According to ML-r2SCAN+SOC, B8H8Cl2N4Zn (#68) has a spin-splitting coefficient αVB of 0.0000 eV Å. According to ML-r2SCAN, Mn2CoIrAs2 (#6) has a P(EF) of 2 %.